Rough figures, taken from calculations and perturbed at random.

With approximate HSE06, the metastable (-1/-2) defect level below the bottom of the conduction band for a Cd atom occupying a Ga lattice site adjacent to an O atom occupying a P lattice site (Cd_Ga–O_P) in GaP is about 0.42 eV.
In this work, the metastable (+2/+1) defect level below the bottom of the conduction band for a C atom occupying an O lattice site adjacent to an O vacancy (C_O–V_O) in ferroelectric orthorhombic HfO2 at the approximate HSE06 level is about 3.29 eV.
Next is a Ga atom occupying a Cd lattice site adjacent to a Te vacancy (Ga_Cd–V_Te) in CdTe, where approximate HSE06 puts the metastable (0/-1) defect level below the bottom of the conduction band at about 0.14 eV.
Method: approximate HSE06; property: metastable (-1/-2) defect level below the bottom of the conduction band; structure: a vacancy of O next to a vacancy of Zr in ZrSiO4 (I41/amd); value: 4.6 eV.
Approximate HSE06 | a N atom occupying a P lattice site adjacent to a P vacancy (N_P–V_P) in GaP (remark: N_P–v_P can rearrange into a lower defect) | metastable (+2/+1) defect level below the bottom of the conduction band | 2.0 eV
